Estimates, from a fitted model

# ML-estimated band gap E_g [electron volts]; ML-estimated average atomic volume [Å^3]
Li2AgSbSe4, 1.3, 24.8
VNa2KS4, 2.2, 24.8
Fd-3m Al1.5Bi0.5Pt2O7, 1.9, 10.56
K0.85Na0.15ScSe2O6, 5.2, 15.71
CaKB5O9, 4.9, 11.79
WS1.6O0.4, 2.0, 17.14
Al1.77Cu0.23Se3, 2.5, 24.1
CoCa2Ge2S6O, 2.6, 21.4
Ag2.05Mn0.98Sn0.99Se3.94Te0.06, 1.2, 26.6
ZnCu3BrO6F0.5H0.5, 2.3, 13.23
Ti0.7Tb0.3BaO4, 3.2, 14.68
SbH6BrO4, 4.1, 12.01
GaNbTe2O8, 3.6, 13.66
SnAsH5NO4F, 4.4, 10.42
V2Rb3AsSe11, 1.2, 28.8
Mn2SeS, 2.9, 22.1